Predictions of a model fitted to DFT.

ML-DFT-r2SCAN gives a neutral O vacancy in MgZn3As4WO17 (P21/c) (O-rich) a ΔEf of 1.92 eV.